ML-RPBE gives cubic Ta3Mo (1 1 0) (space group #225) a ΔE_CO* (RPBE) of -2.1 eV.
ML-r²SCAN gives monoclinic ordered Ta0.5Nb0.5Pt2 (4 0 1) (space group #12) an E_ads(S) from r2SCAN of -2.4 eV.
an ML model of the study of adsorption in HSE06 (starting from r2SCAN's structures) gives triclinic FeV2S4 (1 0 0) (space group #1) an E_ad of H using HSE06 of -0.1 eV.
an ML model of the study of adsorption in HSE06 (starting from r2SCAN's structures) gives rhombohedral Hf2NbFe8Al (0001) (space group #160) an E_ad of H using HSE06 of -0.8 eV.